hexagonal GaN<sub>2</sub> (10-12) surface (P6/mmm)
functional: ML-r2SCAN+rVV10
work function Φ: 4.5 eV